Rough figures, taken from calculations and perturbed at random

We ran approximate HSE06 on a N–S defect pair (N_i–S_N) in wurtzite AlN (remark: the host may rearrange around S_N–N_i(-2)) and found that its binding energy Eb (energy released on pairing) for (S_N-N_i)′′ from S_N^{•} + N_i′′′ is 1.5 eV.
We ran approximate HSE06 on a Na–Ag defect pair (Na_Cd–Ag_Cd) in zinc-blende CdTe in F-43m, cubic and found that its binding energy Eb (energy released on pairing) for Fermi level at the valence band maximum is 0.74 eV.
We ran approximate HSE06 on N on O's site next to Zn on Cu's site in Cu2O in Pn-3m and found that its binding energy Eb (energy released on pairing) for (N_O-Zn_Cu)^{×} from N_O′ + Zn_Cu^{•} is 0.92 eV.
When a Si–Cd defect pair (Si_Ga–Cd_Ga) in wurtzite GaN is calculated with approximate HSE06, the binding energy Eb (energy released on pairing) for neutral pair from neutral constituents is 3.45 eV.
We ran approximate HSE06 on a H–In defect pair (H_i–In_Zn) in B4 ZnO and found that its ε(+2/0) − Ev is 2.53 eV.
We ran approximate r2SCAN on Mg hopping between interstitial positions in rutile GeO2 in P42/mnm, tetragonal (charge state +2) and found that its migration barrier along [0 0 1] is 0.36 eV.
We ran approximate HSE06 on Ga on Si's site next to Ga on Si's site in alpha-quartz SiO2 in P3221 and found that its ε(0/-1) − Ev is 1.59 eV.
We ran approximate HSE06 on a Sr–Ca defect pair (Sr_Zr–Ca_Zr) in baddeleyite (ZrO2) (remark: the host may rearrange around Ca_Zr–Sr_Zr(+1); a lower state of Ca_Zr–Sr_Zr(+1) may be missing; the host may rearrange around Ca_Zr–Sr_Zr(0)) and found that its ε(+1/0) − Ev is 1.58 eV.
We ran approximate HSE06 on a vacancy–F defect pair (V_N–F_O) in Si2N2O in Cmc21, orthorhombic (remark: F_O–v_N(+4) may not be converged; F_O–v_N can rearrange into a lower defect; at or just beyond a band edge in HSE06) and found that its ε(+4/+2) − Ev is 0.1 eV.
We ran approximate HSE06 on a Cl–C defect pair (Cl_O–C_O) in α-Al2O3 in R-3c, rhombohedral (remark: C_O–Cl_O(-1) has rearranged away from the named sites) and found that its ε(0/-1) − Ev is 4.02 eV.
When an Y–Ta defect pair (Y_Hf–Ta_Hf) in ferroelectric orthorhombic HfO2 is calculated with approximate HSE06 (remark: some electrons of Ta_Hf–Y_Hf(-3) may be the host's own), the binding energy Eb (energy released on pairing) for (Ta_Hf-Y_Hf)′′′ from Ta_Hf′′ + Y_Hf′ is -0.24 eV.
When a Ta–Sc defect pair (Ta_Hf–Sc_Hf) in ordered Hf0.5Zr0.5O2 in Pc, monoclinic (ordered alloy structure) is calculated with approximate HSE06, the binding energy Eb (energy released on pairing) for (Sc_Hf-Ta_Hf)^{×} from Sc_Hf′ + Ta_Hf^{•} is -0.08 eV.
When an Y–La defect pair (Y_Hf–La_Hf) in hafnon (HfSiO4) is calculated with approximate HSE06, the binding energy Eb (energy released on pairing) for (La_Hf-Y_Hf)^{×} from La_Hf^{•} + Y_Hf′ is -0.1 eV.
We ran approximate r2SCAN on vacancy-mediated Cr diffusion on the Ta sublattice in rock-salt TaC in Fm-3m, cubic (remark: The lowest form has the vacancy as far from the guest as the definition allows, so they may repel, and be kept together only by the definition) and found that its 3D migration barrier is 5.16 eV.
We ran approximate r2SCAN on vanadium hopping between interstitial positions in hexagonal BN in P63/mmc, hexagonal (charge state +2, unpaired electrons: 3) and found that its E_mig within the (0 0 1) plane is 1.33 eV.
We ran approximate r2SCAN on vacancy-mediated Sn diffusion on the Sc sublattice in bixbyite Sc2O3 in Ia-3, cubic (charge state -2) and found that its 3D migration barrier is 2.88 eV.